Surrogate-model predictions

At the ML-predicted r2SCAN+rVV10 level, cubic Li<sub>2</sub>Te(111)/trigonal Tm<sub>2</sub>O<sub>2</sub>S(0001) shows a work of separation W<sub>sep</sub> of 0.6 J/m².